A machine-learned model estimated all of the following values to approximate the stated functional; they are not calculations or measurements. Some random noise has been added.

For Si on Ga's site next to interstitial Pt in zinc-blende GaP (F-43m), the pairing energy for neutral pair from neutral constituents (> 0 is attractive) at the ML-HSE06 hybrid DFT level of theory is about 0.7 eV.
System: W(110) on Nb2O5(110) with 8.2 atoms of chlorine per square nanometre trapped beneath the film (remark: not checked against measurements); functional: ML-r2SCAN meta-GGA; relaxed separation work: 0.1 J m⁻².
The binding energy obtained with ML-HSE06 hybrid DFT for a complex of an adsorbed molybdenum atom and silver on the Te sublattice at nearest-neighbour separation in 1L MoTe2 (remark: all defects neutral) is about 0.72 eV.
The pair binding energy (> 0 is attractive) for neutral pair from neutral constituents for the Zr_i–Ag_i complex in rutile (titania), according to ML-HSE06 hybrid DFT, is -0.4 eV.
The ML-r2SCAN meta-GGA result for the relaxed work of separation (cost per unit area of detaching the film, with the impurity on the more favourable face) of the Pb(111)/Al-terminated Ti2AlC(0001) interface after the addition of silicon impurities at 4.1e14 cm⁻² (remark: not checked against measurements) is 0.8 J m⁻².
Based on ML-r2SCAN meta-GGA, the segregation energy (final minus initial energy as the dopant leaves the semiconductor interior for the best interface site) for an interface between ScNiSi (relaxed from COD 1523283) and Si(111) containing the vanadium interstitial (remark: an idealized interface) is estimated at -1.1 eV.
[ML-r2SCAN meta-GGA] The film-substrate work of separation (including relaxation, with the impurity remaining on the surface where it is more stable) for TiO2-terminated SrTiO3(001) covered first with 2.6 atoms/nm² of hydrogen and then with Ni(001) (remark: not checked against measurements) is 1.3 J m⁻².
Result for ruthenium at an interstitial site at the SiGe(100) face beneath a layer of C49-TiSi2 (remark: an idealized interface), ML-r2SCAN meta-GGA level, interface segregation energy (referenced to the dopant inside the semiconductor, negative if the best interface site attracts it): about -2.17 eV.
The table lists the ML-r2SCAN meta-GGA relaxed separation work for the V(110)/La2SiO5(-101) junction incorporating aluminum at 1/2 monolayer coverage (remark: not checked against measurements) as 1.11 J m⁻².
What does ML-r²SCAN+rVV10 give for the relaxed separation energy per unit area of Sn(100) in contact with MoB(110) across an interface containing a sheet density of 1.2e15 nitrogen atoms per cm² (remark: this method has passed no lab check, and failed one on pairs that react)? 1.1 J m⁻².
Evaluating the capture energy (drop in energy on adding one neutral interstitial to the neutral cluster) for the carbon interstitial attached to a monovacancy with two S substituted in its first shell in diamond cubic silicon with ML-HSE06 hybrid DFT gives 2.13 eV.
In the case of tungsten at an interstitial site located at the Si(110)/IrSi (MnP type) boundary (remark: an idealized interface), the dopant segregation energy (positive if the dopant prefers the semiconductor interior to every interface site) from ML-r2SCAN meta-GGA is -1.9 eV.
What does ML-r2SCAN meta-GGA give for the interface segregation energy (referenced to the dopant inside the semiconductor, negative if the best interface site attracts it) of phosphorus occupying one Si site at the Hf5Si3 (Mn5Si3 type)/Si(111) interface (remark: an idealized interface)? -1.11 eV.
For Sc(Al)-v(O) in alpha-alumina (R-3c), ML-HSE06 hybrid DFT gives the binding energy of the complex (> 0 is attractive) for neutral defects as about 0.03 eV.
